Estimates for ideal, clean interfaces

Formula & Functional & Remark & Work of interfacial separation [J/m2] \\
\hline
CaSe(100)/ZnGa$_{2}$Te$_{4}$(001) & estimated r²SCAN+rVV10 & - & 0.76 \\
P-3m1 Co2AlSi2(11-20) on Fm-3m CaF2(111) & estimated r²SCAN+rVV10 & this method failed a lab check: work of separation & 0.51 \\
Na$_{3}$Sb(0001)/rhombohedral InSe(0001) & estimated r²SCAN+rVV10 & - & 0.35 \\
cubic TaN(100)/Ba$_{4}$As$_{2}$O(001) & estimated r²SCAN+rVV10 & this method failed a lab check: work of separation & 1.18 \\
Cu(100)/Ti(10$\bar{1}$1) & estimated r²SCAN+rVV10 & - & 3.92 \\
Al(111)/YPd$_{3}$(110) & estimated r²SCAN+rVV10 & - & 3.63 \\
TbZn(100)/Zr$_{3}$Si(100) & estimated r²SCAN+rVV10 & - & 2.95 \\
Ir(111)/GaAs(111)A & estimated r²SCAN+rVV10 & this method failed a lab check: work of separation & 2.26 \\
PdCoO$_{2}$(01$\bar{1}$2)/Cs$_{2}$GeF$_{6}$(111) & estimated r²SCAN+rVV10 & this method failed a lab check: work of separation & 0.33 \\
TiB(001)/MgSe(100) & estimated r²SCAN+rVV10 & this method failed a lab check: work of separation & 1.44 \\
AgScO$_{2}$(01$\bar{1}$2)/GeSe(100) & estimated r²SCAN+rVV10 & - & 0.55 \\
ScGe(001)/La$_{2}$O$_{2}$S(0001) & estimated r²SCAN+rVV10 & this method failed a lab check: work of separation & 1.31 \\